Estimates, from a fitted model

Rb3SO4F — ML-estimated average volume per atom: 18.18 Å³
It is known that CeB5ClO11 has an ML-estimated mean atomic volume of 12.18 Å³.
Tb0.32Sm0.68VO4 / ML-estimated atomic volume / 14.11 Å³
Right, the ML-estimated volume per atom of Cs3ZnN5O10 is 16.88 Å³ per atom.